ML estimates for possibly hypothetical materials (not simulated directly).

Compound, Symmetry, Case, Theory, Result
C17H12N2O3(110), No. 9, -, ML-DFT-r2SCAN, H adsorption energy (r2SCAN) 0.1 eV
BiScIrO6, P212121, (001) surface, an ML model of the study of adsorption in HSE06+D4 (starting from r2SCAN's structures), ΔE_ads of H (HSE06-D4) -2.1 eV